Machine-learning estimates, not calculations

compound & symmetry & case & theory & remark & result \\
\hline
monoclinic HfO2 & - & B on Hf's site next to Te on O's site & estimated HSE06 & - & binding energy for B_Hf(+1) + Te_O(+6) → B_Hf–Te_O(+7) 4.84 eV \\
3C-SiC & F-43m & P_Si-Fe_i complex & ML-predicted HSE06 & - & binding energy (positive if they attract) (between neutral defects) 0.05 eV \\
WSe2 & P63/mmc & interstitial Ni diffusion, bulk 2H, charge +1 & ML-r2SCAN & - & long-range migration barrier 0.86 eV \\
SiO2 & - & mobile interstitial Fe, q = 0, α-quartz & ML-predicted r2SCAN & - & migration barrier 0.28 eV \\
wurtzite GaN & - & Fe at a site normally held by Ga and the C interstitial on neighbouring sites & surrogate HSE06 & - & binding energy for E_F pinned at mid-gap 0.82 eV \\
bixbyite In2O3 & - & vacancy on the O site beside Fe on the In site & ML-estimated HSE06 & - & binding energy of the pair in charge state +1 1.36 eV \\
β-Si3N4 & - & sodium at a silicon site next to an O_i interstitial & ML-estimated HSE06 & shallow levels aren't counted & transition level above valence band (-3/-5) 3.9 eV \\
rutile TiO2 & - & Fe at a site normally held by Ti with In at a site normally held by Ti as its nearest neighbour & ML-predicted HSE06 & shallow levels aren't counted & ε(+2/+1) referenced to the valence band edge 0.22 eV \\
antiferrodistortive SrTiO3 & - & first-neighbour pair formed by one Ni atom in place of a host Ti atom and one F atom in an interstitial position & ML-predicted HSE06 & - & neutral-state association energy 0.51 eV \\
monoclinic ZrO2 & P21/c & complex of indium substituting for zirconium and phosphorus replacing an oxygen atom & estimated HSE06 & - & binding energy (positive if they attract) (Fermi level at mid-gap) 0.94 eV \\
garnet Y3Al5O12 & - & +3 state of As atom at an interstitial site & ML-estimated r2SCAN & - & migration barrier 1.3 eV \\
rutile SnO2 & - & Cr_i-Li_i complex & estimated HSE06 & shallow levels aren't counted & energy of the +4/+3 transition above the valence band top 1.09 eV \\
θ-Al2O3 & C2/m & nearest-neighbor pair of substitutional yttrium on the aluminum sublattice and a hafnium atom occupying an aluminum site & ML-estimated HSE06 & shallow levels aren't counted & transition level above valence band (+1/0) 5.42 eV \\
α-quartz GeO2 & P3121 & silicon at a germanium site next to a nickel atom at an interstitial site & ML-estimated HSE06 & - & binding energy with the Fermi level at mid-gap -0.02 eV \\
bixbyite Y2O3 & - & Sr(i) carrying total charge +2 & ML-estimated r2SCAN & - & migration barrier 1.81 eV \\
zinc-blende GaP & F-43m & N on P's site next to interstitial F & ML-HSE06 & - & binding energy (positive if they attract) (Fermi level at the valence band's top) 0.59 eV \\